# Properties predicted by machine learning for possibly hypothetical materials (not simulated directly)

hexagonal Pt (P6<sub>3</sub>/mmc), dilute limit of Ti doping by ML-r2SCAN meta-GGA => solution energy relative to the elemental solute -4.04 eV
amorphous B<sub>19.6</sub>Si<sub>16.5</sub>Ca<sub>7.4</sub>O<sub>30</sub>N<sub>26.6</sub> by ML-r2SCAN meta-GGA (remark: a learned potential made the glass) => static relative permittivity 7.02
cubic AlMo<sub>4</sub>Se<sub>8</sub> (F-43m), neutral missing aluminum atom (V<sub>Al</sub>), μ_Al at the Al-rich limit by ML-r2SCAN meta-GGA => defect formation energy 3.20 eV
monoclinic Nb<sub>2</sub>NiS<sub>5</sub> (C2/m) by ML-r2SCAN+rVV10, quasi-harmonic to first order => r²SCAN orientation-averaged coefficient of linear thermal expansion at 300 K 11.2 ppm/K
NaYTeSe (I-4m2), neutral Te vacancy, Te-rich by ML-r2SCAN+rVV10 => defect formation energy 4.15 eV
RbNdP4O12 (C2/c) by ML-r2SCAN meta-GGA (remark: without LO-TO splitting) => highest Γ-point phonon frequency 1327 cm⁻¹
bilayer Mo2AgS4 by ML-r2SCAN+rVV10 (remark: this method failed a lab check) => work of adhesion 0.392 J/m^2
amorphous Mg-Al-B-O (cation ratio Mg:Al:B = 50:30:20) by ML-r2SCAN meta-GGA (remark: a learned potential made the glass) => static relative permittivity 8.2
orthorhombic CaZnS<sub>2</sub> (Pca2<sub>1</sub>), sodium-on-calcium substitution (Na<sub>Ca</sub>) by an ML model of the study of a defect (r2SCAN, against HSE06's band edges) (remark: further charges may be stable) => ΔH<sub>f</sub> of the defect at E<sub>F</sub> = E<sub>VBM</sub> + E<sub>g</sub>/2 in its most favorable growth limit -0.30 eV
HoTe (100) on AgAuF<sub>4</sub> (110) by ML-r2SCAN+rVV10 with HSE06 band edges (remark: this method failed a lab check; 4f levels left out) => n-type Schottky barrier 0.83 eV
tetragonal Sn (I4<sub>1</sub>/amd), dilute limit of Nb doping by ML-r2SCAN meta-GGA => solution energy relative to the elemental solute 1.62 eV
trigonal PbCo<sub>2</sub>SiS<sub>4</sub> (P3<sub>1</sub>21) by ML-r2SCANh => ion-clamped dielectric constant 9.8
a-ZrO<sub>2</sub>–largely disordered Ni<sub>3</sub>Sr interface by ML-r2SCAN meta-GGA (remark: a learned potential made the glass; this method failed a lab check) => effective work function 3.60 eV
monoclinic Zn<sub>3</sub>(AsO<sub>4</sub>)<sub>2</sub> (P2<sub>1</sub>/c), cobalt-on-zinc substitution (Co<sub>Zn</sub>) by ML-r2SCAN with HSE06 band edges (remark: further charges may be stable) => donor level (+1/0) above E<sub>v</sub> 1.61 eV
amorphous indium-arsenic-tellurium-selenium (24 at.% In, 4 at.% As, 5 at.% Te and 67 at.% Se) by ML-r2SCAN meta-GGA (remark: a learned potential made the glass) => static relative permittivity 18.0
SrTiZn3IrO9 (P-1) by ML-r2SCAN+rVV10 => modulus of rigidity (G) 52 GPa
orthorhombic Re<sub>8</sub>SiSn<sub>3</sub>Ge<sub>4</sub>W<sub>40</sub> (Pmma) by ML-r2SCAN meta-GGA => plasma energy ħω_p 3.50 eV
Ca2BN2 (R-3m) by ML-r2SCAN meta-GGA => predicted band gap 0.00 eV
Li3Zn4CrS8 (C2/m) by ML-r2SCAN meta-GGA => predicted band gap 0.00 eV
a-HfO<sub>2</sub>–Ir<sub>3</sub>Ru interface by ML-r2SCAN meta-GGA (remark: a learned potential made the glass) => W<sub>sep</sub> (unrelaxed) 1.97 J/m^2
trigonal AcGaIrO<sub>6</sub> (P312), actinium vacancy migration, ion charge: 2, path: the easiest by ML-r2SCAN on a learned potential's paths => migration barrier 2.47 eV
orthorhombic K<sub>3</sub>Sb<sub>5</sub>In (Imma), (013) surface plane by ML-r2SCAN meta-GGA => electron work function 3.43 eV
TbTiO3F (P21/c) by ML-HSE06 hybrid DFT (remark: 4f levels left out) => predicted band gap 5.03 eV
TiAl on Ge(001) by ML-r2SCAN meta-GGA => energy per unit interface area 0.44 J/m^2